Calculated results with some random noise added

{"formula": "polar orthorhombic HfO2", "sg": "No. 29", "case": "pair made of F at the O position and N at the O position", "xc": "approximate DFT-HSE06", "trap depth E_c − E_t (0/2-) [eV]": 0.52}